Values estimated by a neural network for possibly hypothetical materials (not simulated directly)

[ML-r²SCAN] Sr2NF [R-3m], at 300 K: isotopically pure lattice thermal conductivity = 3.15 W/(m K)
[ML-HSE06 on a learned potential's paths] AgGa3As2Te2 [P-4m2], Ag vacancy hopping, ion charge: 1, path: the easiest: migration barrier = 0.54 eV
[an ML model of a learned potential] amorphous Si–As–Sb–Te (16 at.% Si, 40 at.% As, 16 at.% Sb and 28 at.% Te): density = 4.93 g/cm³
[ML-r²SCAN] MnIr4Ga3 [Pmmm]: bulk modulus = 239 GPa